Estimates, from a fitted model

# ML-estimated formation enthalpy [eV/atom]; ML-estimated thermal conductivity k [W/(m K)]; ML-estimated volume per atom [Å³]; ML-estimated melting point [kelvin]; ML-estimated bulk modulus [GPa]
Ni2MoO4 = -1.60, 6.8, 10.34, 1771, 170
Dy2Ta4Ni6Se3S16 = -1.03, 1.6, 18.72, 1473, 60
TiNiGe2O7 = -2.16, 3.1, 11.22, 1583, 140
NBr3 = 0.20, 1.3, 29.6, 249, 8.0
NiSe6S13 = -0.05, 2.3, 25.5, 471, 14
HfO = -2.80, 13, 12.10, 2887, 230
Ca2C = -0.19, 5.8, 22.7, 1564, 51
Cl5PtTl3 = -0.94, 0.46, 28.3, 680, 19
Nd6Se8O33 = -1.93, 2.2, 14.30, 1095, 69
Ag2SeTi = -0.44, 4.1, 17.71, 1374, 90
SrNd2O4 (Pnma) = -3.53, 2.0, 15.93, 2305, 110
Zn2Sb2O7 = -1.69, 4.4, 11.45, 1593, 170
Fe0.59Ni0.41 = -0.03, 73, 11.75, 1486, 140
Ba3N2 (Ia-3) = -0.66, 1.1, 27.7, 1206, 39
Li3Tl3As2 = -0.38, 1.6, 21.9, 793, 32
Ce0.3La0.7Te1.85 = -1.56, 7.8, 31.6, 1685, 56
Si3Ir5 = -0.56, 16, 13.58, 1884, 280
HfPb2S2Te2 = -0.82, 0.66, 28.4, 1219, 38
DyTl5 = -0.20, 25, 26.8, 873, 45
Na2Cu3O4 = -1.14, 4.0, 12.13, 1199, 62
Mg2MoS2O10 = -2.09, 2.7, 12.61, 1096, 51
V2Se5 = -0.64, 1.7, 20.5, 1073, 44
GdIO = -2.96, 2.7, 24.6, 1767, 38
Lu2Se2S = -2.13, 2.8, 25.3, 1913, 62